# Predictions of a model fitted to DFT for real and hypothetical materials

ML-HSE06 + SOC gives In0.75Al0.1875Ga0.0625As/Al0.125Ga0.875Sb on GaSb(001) (remark: this method failed a lab check) a conduction band offset E_c(second layer) − E_c(first layer) of 0.75 eV.
ML-HSE06 + SOC gives the junction between GaAs and Al0.125In0.875As on InP(001) (remark: this method failed a lab check) a conduction band offset E_c(second layer) − E_c(first layer) of -0.21 eV.
ML-HSE06 + SOC predicts that the junction between Ge0.75Si0.25 and Si0.09375Ge0.875Sn0.03125 on Ge(001) (remark: this method failed a lab check) has a conduction band offset E_c(second layer) − E_c(first layer) of 0.09 eV.
ML-HSE06 + SOC predicts that the junction between ZnSe0.6875S0.3125 and AlSb0.625As0.375 on GaSb(001) (remark: this method failed a lab check) has a conduction band offset E_c(second layer) − E_c(first layer) of 0.70 eV.
ML-HSE06 + SOC gives Si0.0625Ge0.9375/Si0.0625Ge0.84375Sn0.09375 on Si(001) (remark: this method failed a lab check) a conduction band offset E_c(second layer) − E_c(first layer) of -0.09 eV.
ML-HSE06 + SOC predicts that the junction between AlSb and In0.1875Al0.25Ga0.5625As0.25Sb0.75 on GaSb(001) (remark: this method failed a lab check) has a conduction band offset E_c(second layer) − E_c(first layer) of -0.53 eV.
ML-HSE06 + SOC gives the junction between GaSb0.9375As0.0625 and Al0.3125Ga0.6875As0.1875Sb0.8125 on InP(001) (remark: this method failed a lab check) a conduction band offset E_c(second layer) − E_c(first layer) of 0.11 eV.
ML-HSE06 + SOC predicts that the junction between AlP and Al0.625Ga0.375As0.5P0.5 on Al0.9375Ga0.0625P(001) (remark: this method failed a lab check) has a conduction band offset E_c(second layer) − E_c(first layer) of 0.27 eV.
ML-HSE06 + SOC gives AlAs/In0.3125Al0.25Ga0.4375P on GaAs(001) (remark: this method failed a lab check) a conduction band offset E_c(second layer) − E_c(first layer) of 0.08 eV.
ML-HSE06 + SOC gives In0.1875Ga0.8125As0.5625P0.4375/Al0.25Ga0.75As0.75Sb0.25 on GaAs(001) (remark: this method failed a lab check) a conduction band offset E_c(second layer) − E_c(first layer) of 0.20 eV.
ML-HSE06 + SOC gives the junction between InAs and In0.5Al0.5As0.5625Sb0.4375 on In0.125Al0.875As(001) (remark: this method failed a lab check) a conduction band offset E_c(second layer) − E_c(first layer) of 0.82 eV.
ML-HSE06 + SOC gives the junction between Hg0.0625Zn0.625Cd0.3125S and Zn0.4375Mg0.5625S0.5625Te0.4375 on GaAs(001) (remark: this method failed a lab check) a conduction band offset E_c(second layer) − E_c(first layer) of 0.82 eV.
ML-HSE06 + SOC predicts that the junction between Al0.125Ga0.875As0.625Sb0.375 and In0.375Al0.625As0.5625P0.4375 on In0.25Al0.75As(001) (remark: this method failed a lab check) has a conduction band offset E_c(second layer) − E_c(first layer) of 0.13 eV.
ML-HSE06 + SOC gives In0.5Al0.5As0.875P0.125/In0.25Al0.75As0.6875Sb0.3125 on AlAs0.125Sb0.875(001) (remark: this method failed a lab check) a conduction band offset E_c(second layer) − E_c(first layer) of 0.38 eV.
ML-HSE06 + SOC gives Hg0.1875Mg0.8125S/AlAs on InP(001) (remark: this method failed a lab check) a conduction band offset E_c(second layer) − E_c(first layer) of 0.28 eV.
ML-HSE06 + SOC gives the junction between Ga0.625In0.375Sb and InSb0.0625As0.9375 on GaSb(001) (remark: this method failed a lab check) a conduction band offset E_c(second layer) − E_c(first layer) of -0.78 eV.